| compound | symmetry | theory | remark | result |
|---|---|---|---|---|
| NiIn$_{2}$O$_{5}$ | R-3, #148 | ML-HSE06 | - | ion-clamped dielectric constant 6.28 |
| cubic MgS(100) on a tetragonal MgF$_{2}$(110) substrate | - | ML-r2SCAN+rVV10 | this method failed a lab check | work per unit area to separate the interface into two free surfaces 0.52 J/m2 |
| C$_{26}$H$_{34}$Br$_{2}$N$_{2}$ | P-1, #2 | ML-HSE06 | - | predicted band gap 3.97 eV |
| Y$_{3}$Mg$_{5}$BiB$_{4}$C | Cmcm, #63 | ML-r2SCAN, quasi-harmonic to first order | - | mean linear thermal expansion coefficient at 300 K from r2SCAN 12.7 ppm/°C |